According to ML-r2SCAN, a (100)-oriented surface of SnPt2Tb2 (No. 15) has a vacuum work function of 3.34 eV.